Values estimated by a neural network for possibly hypothetical materials (not first-principles results).

Q: What does ML-r2SCAN with HSE06 band edges give for YB12 on diamond(110) (remark: this method failed a lab check)?
A: The Schottky barrier Φn is 4.49 eV.

Q: What does ML-r2SCAN with HSE06 band edges give for Nb3Sn on AlGaN2(0001) (remark: this method failed a lab check)?
A: The Schottky barrier Φn is 1.25 eV.